| Formula | Symmetry | Case | Functional | Energy to exchange two nearby atoms [eV] |
|---|---|---|---|---|
| TaMoSn | F-43m | Sn and Ta on each other's sites, charge: 0 | ML-r²SCAN | 1.05 |
| Ca4NaCsSiAs2 | P2/m | interchange of one Na atom and one Ca atom, charge: 0 | ML-r²SCAN | 0.30 |
| Al3ZnAg4 | I4/mmm | interchange of one Ag atom and one Al atom, charge: 0 | ML-r²SCAN | 0.01 |
| W3Zn2O8 | P63mc | interchange of one Zn atom and one W atom, charge: 0 | ML-r2SCAN+U | 2.16 |
| CrVO4 | Cmcm | interchange of one V atom and one Cr atom, charge: 0 | ML-r2SCAN+U | 1.78 |
| Zn5TeSe4 | P-1 | interchange of one Te atom and one Zn atom, charge: 0 | ML-r²SCAN | 5.10 |
| Pt23Sr6P | Fm-3m | interchange of one Sr atom and one Pt atom, charge: 0 | ML-r²SCAN | 3.11 |
| CsGaGeO4 | P63 | Ge and Ga on each other's sites, charge: 0 | ML-r²SCAN | 1.17 |
| OsMg3KO6 | P1 | interchange of one Mg atom and one K atom, charge: 0 | ML-r²SCAN | 2.24 |
| Ga2SbP | I-42d | P and Sb on each other's sites, charge: 0 | ML-r2SCAN+rVV10 | 0.03 |
| MoCaO3 | Pnma | interchange of one Ca atom and one Mo atom, charge: 0 | ML-r2SCAN+U | 2.18 |
| BiGaLa | Pnma | interchange of one Ga atom and one Bi atom, charge: 0 | ML-r2SCAN+rVV10 | 0.78 |